Estimates, from a fitted model

# ML-estimated bulk modulus B [GPa]
Mg7Ni2Sb6O24 = 176
Ir0.86Ru0.14 = 337
V2TeS6 (space group P42/mnm) = 34.6
ErPt4B = 211
Ce2Tc2O7 = 163
CsSrAsO4 = 49.1
Hf4Co2Pt = 163
Si4Fe = 144
Cu2Ir2CSe (space group I4/mmm, no. 139) = 164
Ir0.96Zn0.04S2 = 141
CdTeC4N4 = 13.1
Er2Ni3Ge5 = 120
NaAlGe3O8 (space group P-1, no. 2) = 73
LiSc0.99Cr0.01SiO4 = 129
ScH3 = 89
Nb5InSb2 = 153
Sr2Mg5SiSb6 = 40.1
LiSi9Ag2H6N15 = 97
Hf3CaNi8 = 156
Sn0.74V0.26 = 74
MgTi2C = 112
PSiO4 = 47.1
BaTi3SnAs2O13 = 86
Mo3As6.05Te0.95 = 137
Ce3Cu2Si7Ir = 114
Al2Si0.935O4.408F1.7H0.3 = 160
PrB2BrO4 = 74
Hf2C = 162
LiZnF3 = 79
Te2F = 31.0
HgSe0.83Te0.17 = 53
Cs2Se3Ge = 13.9